Estimates, from a fitted model

For each compound: ML-estimated volume per atom [Å^3]; ML-estimated enthalpy of formation [eV/atom]; ML-estimated highest phonon frequency ω_max [cm⁻¹]
Cs<sub>3</sub>As<sub>3</sub>H<sub>5</sub>N: 24.1, -0.36, 2271
thulium magnesium germanide Tm<sub>2</sub>MgGe<sub>2</sub>: 21.5, -0.8, 262
CrH<sub>6</sub>C<sub>5</sub>NFO<sub>3</sub>: 10.80, -0.63, 3114
KVH<sub>2</sub>O<sub>4</sub>: 12.73, -1.9, 2388
Cl<sub>8</sub>Ga<sub>2</sub>Y: 29.0, -1.8, 403
Mg<sub>4</sub>BSe<sub>4</sub>Cl<sub>2</sub>O<sub>2</sub>F<sub>4</sub>: 19.63, -2.2, 1211
europium hafnium antimonide Eu<sub>10</sub>Hf<sub>6</sub>Sb<sub>13</sub>: 28.7, -1.1, 170
Ti<sub>3</sub>LiH<sub>3</sub>ICl<sub>3</sub>O<sub>3</sub>: 15.76, -1.9, 1779